Within ML-DFT (r2SCAN), Cd₂₈Ca₃SrO₃₂ (space group P6₁) is found to have an estimated derivative of the band gap with respect to ln V of -1.20 eV. SnRaBaTe₂Se₂ (space group P1̄) was studied in ML-r2SCAN+rVV10, where its estimated derivative of the band gap with respect to ln V equals 2.51 eV. Y6IrO12 (space group R-3) was studied in ML-DFT (r2SCAN), where its estimated derivative of the band gap with respect to ln V equals 1.19 eV. Within ML-r2SCAN+rVV10, Ni(SH)Br (space group Pmn21) is found to have an estimated derivative of the band gap with respect to ln V of 1.38 eV. Within ML-r2SCAN+U, Co₂AcBO₈ (space group C2/m) is found to have an estimated derivative of the band gap with respect to ln V of 0.94 eV. Sr4Co2NbMoO12 (space group Cmmm) was studied in ML-r2SCAN+U, where its estimated derivative of the band gap with respect to ln V equals 2.97 eV. Within ML-r2SCAN+U, Cr₂AlGaO₆ (space group R3) is found to have an estimated derivative of the band gap with respect to ln V of -3.15 eV. CdMg₂Dy₃Cs₃S₉ (space group Cmcm) was studied in ML-r2SCAN+rVV10 (remark: 4f levels left out), where its estimated derivative of the band gap with respect to ln V equals 1.82 eV. NaZnSO₄F (space group C2/c) was studied in ML-DFT (r2SCAN), where its estimated derivative of the band gap with respect to ln V equals -5.28 eV. Within ML-r2SCAN+rVV10, GeSe (space group Fm3̄m) is found to have an estimated derivative of the band gap with respect to ln V of 4.09 eV. Within ML-r2SCAN+U, NiMnO₃H (space group Cmc2₁) is found to have an estimated derivative of the band gap with respect to ln V of 0.51 eV. Cr₃In₂O₁₂ (space group Fddd) was studied in ML-DFT (r2SCAN), where its estimated derivative of the band gap with respect to ln V equals -0.47 eV. Hg4CdS5 (space group P3m1) was studied in ML-r2SCAN+rVV10, where its estimated derivative of the band gap with respect to ln V equals -1.21 eV. BiZr₁₁O₂₄ (space group P1) was studied in ML-r2SCAN+U, where its estimated derivative of the band gap with respect to ln V equals -0.01 eV. MoVCrO₆ (space group P4₂nm) was studied in ML-r2SCAN+U, where its estimated derivative of the band gap with respect to ln V equals 1.77 eV. AlCaF₅ (space group C2/c) was studied in ML-DFT (r2SCAN), where its estimated derivative of the band gap with respect to ln V equals -5.87 eV. Within ML-r2SCAN+rVV10, NiHfS3 (space group Cmcm) is found to have an estimated derivative of the band gap with respect to ln V of 2.79 eV. InMnLaBaSe₅ (space group P6̄m2) was studied in ML-r2SCAN+rVV10, where its estimated derivative of the band gap with respect to ln V equals 0.21 eV. Ag3TaTe2S2 (space group Cmm2) was studied in ML-r2SCAN+rVV10, where its estimated derivative of the band gap with respect to ln V equals 0.69 eV. Sr3Al2As4 (space group Pnnm) was studied in ML-r2SCAN+rVV10, where its estimated derivative of the band gap with respect to ln V equals 0.71 eV. Within ML-DFT (r2SCAN), Ga₃BO₆ (space group R3̄) is found to have an estimated derivative of the band gap with respect to ln V of -11.03 eV. Within ML-DFT (r2SCAN), TbRb₃F₆ (space group Fm3̄m) (remark: 4f levels left out) is found to have an estimated derivative of the band gap with respect to ln V of -1.86 eV. Within ML-DFT (r2SCAN), CuPO₃ (space group C2/m) is found to have an estimated derivative of the band gap with respect to ln V of 1.74 eV. Within ML-r2SCAN+rVV10, Ga₂SrTe₂Se₂ (space group Cccm) is found to have an estimated derivative of the band gap with respect to ln V of 1.25 eV.